Machine-learned estimates follow: all values approximate what the named method would give, and none is a calculation or measurement. Some random noise has been added.

For the Mn interstitial trapped by a complex of one vacancy and four C on adjoining lattice sites in Si, the incremental binding energy (separate cluster and interstitial minus the combined complex, all neutral) expected from surrogate HSE06 is 1.8 eV.
The surrogate HSE06 result for the binding energy (separated minus paired, all defects neutral) of SiGe containing one La atom in place of a host Ge atom and an interstitial Cr atom as nearest neighbours is 1.8 eV.
The surrogate HSE06 value of the pair binding energy (energy of the isolated neutral defects minus that of the neutral pair) for one Na atom in an interstitial position directly beside an extra vanadium atom between lattice sites in Ge is 1.39 eV.
The surrogate HSE06 number for the total association energy (energy released when the vacancy and all dopants come together, all species neutral) of the Bi2V cluster in Ge (Fd-3m) is about 3.35 eV.
Our surrogate HSE06 estimate of the neutral-interstitial binding energy for the F interstitial trapped by a complex of one vacancy and four Bi on adjoining lattice sites in germanium is 0.9 eV.
In the surrogate HSE06 description of an extra N atom between lattice sites with Hf occupying one Ge site as its nearest neighbour in Ge (Fd-3m), the pairing energy (isolated neutral defects minus neutral pair, positive if bound) is 2.4 eV.
The surrogate HSE06 complex binding energy (sum of the two neutral formation energies minus that of the neutral pair) for an interstitial H atom next to Cr on the Si sublattice in SiGe (F-43m) is 2.1 eV.
Here the association energy (energy released on pairing, with all species neutral) for the first-neighbour pair formed by substitutional Ca on the Ge site and Sn on the Ge sublattice in SiGe, ordered as zinc blende (the real alloy is random) is given by surrogate HSE06 as 0.3 eV.
The value we adopt for the surrogate HSE06 binding energy (cost of moving the two defects far apart, all species neutral) of the nearest-neighbour configuration of the vanadium-on-Si substitution and Ga substituting for Ge in SiGe, ordered as zinc blende (the real alloy is random) is about 1.11 eV.
We report the surrogate HSE06 pair dissociation energy (energy needed to split the neutral pair into isolated neutral defects) for the nearest-neighbour configuration of a single Ag interstitial and Zr on a host lattice site in silicon as 2.4 eV.
In the case of the vacancy-centred InZn3V cluster in silicon, the vacancy-dopant cluster binding energy (amount by which the neutral cluster lies below all its isolated neutral parts) from surrogate HSE06 is 6.9 eV.
For the nearest-neighbour configuration of the Hf_i defect and a single Mn atom replacing Ge in SiGe, ordered as zinc blende (the real alloy is random), surrogate HSE06 gives the association energy (energy released on pairing, with all species neutral) as about 2.5 eV.
Surrogate HSE06 predicts the incremental binding energy (separate cluster and interstitial minus the combined complex, all neutral) for the Al3V complex in Si (Fd-3m) after capturing interstitial Ti to be about 2.1 eV.
Q: What is the surrogate HSE06 interstitial binding energy (relative to the existing neutral cluster and a distant neutral interstitial, positive if bound) for a complex of one vacancy and four In on adjoining lattice sites in Ge (Fd-3m) with Au at an interstitial site attached? A: 2.4 eV.
Using surrogate HSE06, we find that the binding energy (neutral pair relative to its separate neutral parts, positive if bound) for SiGe with Au on the Ge sublattice sitting right next to an interstitial N atom is 1.31 eV.
Estimated pair stabilization energy (energy saved by combining two neutral defects into a neutral complex) for a defect pair in SiGe, ordered as zinc blende (the real alloy is random) with the Zr-on-Si substitution next to the Ba-on-Ge substitution (surrogate HSE06): 2.8 eV.
